Surrogate-model predictions

Crystal  Space group  Case  Theory  Remark  Result
cubic GaAs  -  Ga monovacancy with the Ge-on-Ga substitution as its nearest neighbour  surrogate HSE06  -  binding energy (positive if they attract) (Fermi level at mid-gap) 0.9 eV
c-Si  -  Sb in place of one Si atom beside Ag replacing a Si atom  ML-estimated HSE06  -  binding energy (attraction positive) for Ag_Si(0) + Sb_Si(+1) → Ag_Si–Sb_Si(+1) 0.32 eV
polar orthorhombic HfO2  -  one Lu atom in place of a host Hf atom paired with C occupying one Hf site at nearest-neighbour distance  surrogate HSE06  shallow levels aren't counted  ε(-1/-3) above the valence band maximum 4.47 eV
bixbyite In2O3  -  Se substituting for O and one Cl atom in an interstitial position on neighbouring sites  ML-predicted HSE06  -  binding energy of the complex formed via Se_O(0) + Cl_i(+1) → Se_O–Cl_i(+1) 0.14 eV
rutile GeO2  -  -5 state of the Ga_Ge–V_Ge complex  surrogate r2SCAN  -  migration barrier 2.53 eV
alpha-Al2O3  R-3c  complex of a tellurium atom occupying an oxygen site and titanium replacing an aluminum atom  ML-estimated HSE06  shallow levels aren't counted  transition level for +2/+1 relative to the VBM 1.51 eV
diamond  -  0 state of Ga_i  ML-estimated r2SCAN  -  energy barrier for diffusion (excluding formation) 3.38 eV
CuAu-type InGaAs2  -  Al_Ga substitutional defect and substitutional Ta on the In site on neighbouring sites, an ordered alloy  ML-predicted HSE06  -  binding energy of the complex formed via Al_Ga(0) + Ta_In(+1) → Al_Ga–Ta_In(+1) -0.01 eV
wurtzite GaN  P63mc  Ni on Ga's site next to interstitial Ga  estimated HSE06  shallow levels aren't counted  transition level above valence band (+2/0) 2.62 eV
bixbyite Y2O3  -  Lu-on-Y substitution with F occupying one O site as its nearest neighbour  ML-HSE06  shallow levels aren't counted  -1/-2 level relative to the VBM 5.65 eV
BeO  P63mc  yttrium hopping via vacancies, wurtzite, on Be's site, paired with a vacancy of Be, charge -1  ML-predicted r2SCAN  -  diffusion barrier 2.48 eV
α-quartz SiO2  -  Ga on Si's site next to Li on Si's site  estimated HSE06  shallow levels aren't counted  transition level above valence band (0/-1) 2.32 eV
rhombohedral LaAlO3  R-3c  first-neighbour pair formed by C on the O sublattice and one Ba atom in place of a host La atom  ML-estimated HSE06  -  energy lowering upon pairing, Ba_La(-1) + C_O(+2) → Ba_La–C_O(+1) 0.63 eV
SiC  P63mc  As_C bound to a nearest-neighbour C vacancy in the +1 charge state, 4H  ML-estimated r2SCAN  -  long-range migration barrier 5.13 eV
wurtzite AlN  P63mc  complex of As in place of one N atom and substitutional Sn on the Al sublattice  ML-predicted HSE06  shallow levels aren't counted  ε(+3/+2) above the valence band maximum 0.14 eV
hafnon (HfSiO4)  -  Zn-on-Hf substitution and N on the O sublattice on neighbouring sites  ML-estimated HSE06  -  binding energy (positive if they attract) (N_O(0) + Zn_Hf(-2) → N_O–Zn_Hf(-2)) 0.37 eV